Neural-network predictions for real and hypothetical materials:

compound & symmetry & functional & result \\
\hline
C22H20Ge6O10Ba & P-1 & ML-r2SCAN+rVV10 & valence-band hole effective mass 10.4 m_e \\
ordered ZnSn$_{0.5}$Ge$_{0.5}$As$_{2}$ & #82 & ML-DFT-r2SCAN & valence-band hole effective mass 0.34 m_e \\
GaHfTaN$_{4}$ & #76 & ML-DFT-r2SCAN & valence-band hole effective mass 0.94 m_e \\
Tl$_{2}$HgS$_{2}$ & #12 & ML-DFT-r2SCAN & valence-band hole effective mass 0.74 m_e \\
RbInGeTe$_{4}$ & #14 & ML-r2SCAN+rVV10 & valence-band hole effective mass 0.81 m_e \\
ZnTa$_{2}$S$_{6}$ & #162 & ML-r2SCAN+rVV10 & valence-band hole effective mass 0.64 m_e \\
GaAl$_{11}$O$_{17}$ & #194 & ML-DFT-r2SCAN & valence-band hole effective mass 4.9 m_e \\
Rb2LaYHf2S8 & C2/c & ML-r2SCAN+rVV10 & valence-band hole effective mass 1.26 m_e \\
Fr$_{2}$MgTe$_{2}$ & #15 & ML-r2SCAN+rVV10 & valence-band hole effective mass 2.11 m_e \\
Al2FeNi2Ge4O13 & P3m1 & ML-r2SCAN+U & valence-band hole effective mass 24.3 m_e \\
Fr$_{3}$CsK$_{2}$Tl$_{6}$F$_{12}$ & #5 & ML-DFT-r2SCAN & valence-band hole effective mass 2.11 m_e \\
Sm$_{3}$TiV$_{2}$S$_{8}$ & #12 & ML-DFT-r2SCAN & valence-band hole effective mass 2.76 m_e \\
(O$_{2}$)SnF$_{5}$ & #5 & ML-r2SCAN+rVV10 & valence-band hole effective mass 15.2 m_e \\
Ba2YAg3SeS4 & P-1 & ML-DFT-r2SCAN & valence-band hole effective mass 0.79 m_e \\
NaSiON & #29 & ML-DFT-r2SCAN & valence-band hole effective mass 3.12 m_e \\
MnZn$_{2}$FeTe$_{3}$S$_{2}$ & #9 & an ML model of a calculation of effective masses (r2SCAN on HSE06's structure, without spin-orbit coupling) & direction-averaged hole mass 1.00 m_e \\
NaZnVO$_{4}$ & #82 & ML-DFT-r2SCAN & valence-band hole effective mass 5.1 m_e \\
K$_{3}$NiH$_{5}$ & #8 & ML-DFT-r2SCAN & valence-band hole effective mass 15.7 m_e \\
Na$_{8}$TiCdBr$_{6}$Cl$_{8}$ & #2 & ML-r2SCAN+U+rVV10 & valence-band hole effective mass 4.2 m_e \\
VNbO$_{5}$ & #165 & ML-DFT-r2SCAN & valence-band hole effective mass 2.64 m_e \\
TlUF$_{5}$ & #14 & ML-r2SCAN+U & valence-band hole effective mass 28.7 m_e \\
SrMgPCl & #186 & ML-HSE06 with spin-orbit coupling where it matters, averaged at 300 K, over all directions & direction-averaged hole mass from HSE06 1.61 m_e \\
K$_{2}$Ag$_{2}$ZrTe$_{4}$ & #21 & ML-r2SCAN+rVV10 & valence-band hole effective mass 0.64 m_e \\
ordered Cs$_{7.5}$K$_{3}$Na$_{1.5}$CdCl$_{14}$ & #12 & ML-r2SCAN+rVV10 & valence-band hole effective mass 11.3 m_e \\
Zn$_{3}$BeS$_{4}$ & #113 & ML-HSE06 with spin-orbit coupling where it matters, averaged at 300 K, over all directions & direction-averaged hole mass from HSE06 0.82 m_e \\
Na$_{3}$H$_{6}$WO$_{6}$F$_{3}$ & #167 & ML-DFT-r2SCAN & valence-band hole effective mass 18.5 m_e \\
strontium carbide & #139 & ML-r2SCAN, averaged at 300 K, over all directions & direction-averaged hole mass 2.43 m_e \\
Fr$_{3}$Re$_{3}$Te$_{4}$I$_{4}$ & #225 & ML-r2SCAN+rVV10 & valence-band hole effective mass 5.1 m_e \\
ordered AlIn$_{0.5}$Ga$_{0.5}$Se$_{3}$ & #36 & ML-r2SCAN+rVV10 & valence-band hole effective mass 1.40 m_e \\
LiPaSn$_{6}$C$_{2}$Br$_{22}$ & #4 & ML-r2SCAN+rVV10 & valence-band hole effective mass 5.4 m_e \\
Zn$_{2}$GeS$_{4}$ & #121 & ML-DFT-r2SCAN & valence-band hole effective mass 1.03 m_e \\
C$_{12}$H$_{6}$Br$_{4}$ & #15 & ML-r2SCAN+rVV10 & valence-band hole effective mass 4.0 m_e \\